Machine-learning estimates, not calculations

| Formula | Symmetry | Case | Theory | Remark | Result |
|---|---|---|---|---|---|
| α-quartz SiO2 | - | Al on Si's site next to interstitial Li | surrogate HSE06 | shallow levels aren't counted | transition level below conduction band (+1/0) 7.47 eV |
| silicon | - | Al at a site normally held by Si adjacent to one Zn atom in place of a host Si atom | ML-HSE06 | shallow levels aren't counted | 0/-1 ionization level above the VBM 0.28 eV |
| bulk 2H-MoS2 | - | nearest-neighbour pair of Sc substituting for Mo and H at an interstitial site | estimated HSE06 | shallow levels aren't counted | transition level below conduction band (0/-1) 1.27 eV |
| SiC | - | substitutional Au on the C sublattice diffusing with a C vacancy with charge +1, 3C | ML-predicted r2SCAN | - | rate-limiting migration barrier 4.7 eV |
| HfZrO4 | Pc | first-neighbour pair formed by B occupying one Zr site and O substituting for Zr, an ordered alloy | ML-estimated HSE06 | shallow levels aren't counted | ε(-1/-2) referenced to the valence band edge 3.31 eV |
| w-AlN | - | first-neighbour pair formed by Mn on the Al sublattice and substitutional O on the N site | estimated HSE06 | shallow levels aren't counted | (-1/-2) level measured from the valence band maximum 5.53 eV |
| alpha-Al2O3 | R-3c | first-neighbour pair formed by an interstitial Mn atom and the Mn_i defect | surrogate HSE06 | - | Fermi-level-dependent binding energy at the conduction band's bottom 0.6 eV |
| beta-Si3N4 | P63/m | phosphorus atom occupying a silicon site next to an extra, interstitial carbon atom | estimated HSE06 | shallow levels aren't counted | +3/+2 charge-state transition energy above the VBM 0.07 eV |
| diamond (C) | - | sodium replacing a carbon atom paired with a cobalt atom at an interstitial site | ML-predicted HSE06 | - | pair binding energy at total charge -1 4.52 eV |
| HfO2 | Pca21 | nearest-neighbour configuration of In at a site normally held by Hf and the Al-on-Hf substitution | ML-predicted HSE06 | - | reaction energy gain for Al_Hf(0) + In_Hf(0) → Al_Hf–In_Hf(0) 1.24 eV |
| ZrO2 | - | Zn(i) carrying total charge +2, tetragonal | ML-r2SCAN | - | kinetic barrier to long-range diffusion 1.71 eV |
| cubic GaAs | - | 1NN complex of Cl at a site normally held by As with one I atom in place of a host As atom | ML-predicted HSE06 | shallow levels aren't counted | location of ε(+2/0) above the valence band edge 1.21 eV |
| wurtzite GaN | P63mc | W_Ga substitutional defect as a nearest neighbour of one Li atom in place of a host Ga atom | surrogate HSE06 | - | binding energy (Fermi level at mid-gap) 2.67 eV |
| 2H-WSe2 | - | F substituting for Se and the Re_W substitutional defect on neighbouring sites | ML-estimated HSE06 | - | pair binding energy for a Fermi level at mid-gap 0.14 eV |
| Pt | - | Nb substituting Pt and migrating via a Pt vacancy, fcc | ML-predicted r2SCAN | - | migration barrier 1.43 eV |
| zinc-blende SiGe | - | single Sb atom replacing Si next to Pt at a site normally held by Ge, an ordered alloy | ML-HSE06 | - | binding energy of the pair in charge state +1 0.33 eV |